crystal	symmetry	system	functional	surface energy [J m-2]
InTeBr	R3m	(0001)-oriented surface	ML-r2SCAN+rVV10	0.11